Wherever a method is named below, the value is a machine-learned estimate of what it would give, not a calculation or measurement. Some random noise has been added.

We consider the interface between Ru(0001) and MgO(110) (rock salt structure) containing 10.4 atoms/nm² of N (remark: this method failed a lab check: a work of adhesion's change between two substrates), for which the ML-predicted r2SCAN+rVV10 relaxed work of separation (cost per unit area of detaching the film, with the impurity on the more favourable face) is 1.3 J/m².
Within the ML-predicted r2SCAN+rVV10 approximation, the film-substrate work of separation (including relaxation, with the impurity remaining on the surface where it is more stable) for TiN(001) deposited over a sheet density of 3.5e14 Mg atoms per cm² on LaPO4(010) (monazite structure) (remark: this method failed a lab check: a work of adhesion's change between two substrates) takes the value about 0.9 J/m².
When In(101) on anti-anatase-type Mo2N(100) with H at a coverage of 1.29 ML between them (remark: not checked against measurements) is treated with ML-predicted r2SCAN, the relaxed work of separation (cost per unit area of detaching the film, with the impurity on the more favourable face) is about 0.5 J/m2.
ML-predicted r2SCAN+rVV10 predicts the relaxed interfacial work of separation for Ag(111) on W-ended tungsten carbide-type WC(0001) with Cl at a coverage of 0.86 ML where the two meet (remark: this method has passed no lab check, and failed one on pairs that react) to be 1.1 J/m2.
Question: For the Sb(0001)/ruthenium diboride-type RuB2(110) junction incorporating C impurities at 5.3e14 cm⁻² (remark: not checked against measurements), what is the work of separation (relaxed, with the impurity staying on whichever surface gives the lower energy) in ML-predicted r2SCAN? Answer: 0.8 J/m2.
The ML-predicted r2SCAN+rVV10 data give the work of separation (relaxed, with the impurity staying on whichever surface gives the lower energy) for Ta(110) bonded to Ta2O5(100) (B-type pentoxide structure) with 11.2 atoms of Mg per square nanometre in between (remark: this method failed a lab check: a work of adhesion's change between two substrates) as 2.6 J/m2.
Using ML-predicted r2SCAN+rVV10, we find that the relaxed work of separation (impurity left on the energetically preferred surface) for the Bi(0001)/HfO2(110) (polar orthorhombic hafnia structure) stack with 2.7 atoms of Ti per square nanometre between the layers (remark: this method failed a lab check: a work of adhesion's change between two substrates) is 1.4 J/m2.
Property: work of adhesion (energy per area to part the interface into relaxed surfaces, leaving the impurity where the energy is lower); system: the TiN(001)/CuAl2-type Ni2B(101) interface with O impurities at 5.0e14 cm⁻² (remark: this method has passed no lab check, and failed one on pairs that react); ML-predicted r2SCAN+rVV10 value: 1.81 J/m².
Note that the ML-predicted r2SCAN impurity-modified work of separation for the Rh(111)/delafossite-type PtCoO2(01-12) interface after the addition of 7.2 atoms/nm² of N (remark: not checked against measurements) is about 1.1 J/m2.
Within ML-predicted r2SCAN+rVV10, the relaxed adhesion energy (work per area to split the interface, minimized over which surface keeps the impurity) for Cu(001) in contact with CrB-type TaB(111) across an interface containing 1/4 ML of H (remark: this method has passed no lab check, and failed one on pairs that react) comes to 3.1 J/m².
We consider the interface between Cu3Au(111) and CrB-type VB(101) containing 0.17 ML of Cr (remark: this method has passed no lab check, and failed one on pairs that react), for which the ML-predicted r2SCAN+rVV10 relaxed separation energy per unit area is about 3.55 J/m2.
Checked the ML-predicted r2SCAN+rVV10 separation energy per unit area (after relaxation, impurity kept on the side that minimizes the energy) for NiAl(110) deposited over 10.4 atoms/nm² of Ti on CrB-type VB(101) (remark: this method has passed no lab check, and failed one on pairs that react) and got 3.56 J/m2.
Within the ML-predicted r2SCAN+rVV10 approximation, the interfacial work of separation (both surfaces relaxed, impurity retained by the one that binds it more strongly) for Mg(0001)/FeB-type TiB(101) with H at a coverage of 0.69 ML between film and substrate (remark: this method has passed no lab check, and failed one on pairs that react) takes the value 1.27 J/m2.
Density functional theory with ML-predicted r2SCAN+rVV10 puts the relaxed interfacial work of separation for Cd(0001) on ZrO2(100) (polar orthorhombic hafnia structure) with F at a dose of 1.0e15 cm^-2 trapped beneath the film (remark: this method failed a lab check: a work of adhesion's change between two substrates) at 1.4 J/m².
Note that the ML-predicted r2SCAN interfacial work of separation (both surfaces relaxed, impurity retained by the one that binds it more strongly) for a layer of Mo(110) on a substrate of B-type pentoxide-type Nb2O5(111) with N at a coverage of 1/4 ML sandwiched between them (remark: not checked against measurements) is 1.17 J/m2.
We consider NiAl(110) on WSi-ended W5Si3(110) (W5Si3 structure) with S impurities at 1.3e15 cm⁻² where the two meet (remark: this method has passed no lab check, and failed one on pairs that react), for which the ML-predicted r2SCAN+rVV10 relaxed interfacial work of separation is 2.1 J/m2.
Checked the ML-predicted r2SCAN relaxed film-substrate work of separation for a film of Cu(111) on Hf-ended aluminium diboride-type HfB2(0001) with 2.6e14 Al atoms per square centimetre at the interface (remark: not checked against measurements) and got about 3.4 J/m2.
For the Al3Sc(111)/MgF2(110) (rutile structure) interface after the addition of Mg impurities at 5.9e14 cm⁻² (remark: this method failed a lab check: a work of adhesion's change between two substrates), the interfacial work of separation at the ML-predicted r2SCAN+rVV10 level of theory is 0.72 J/m².
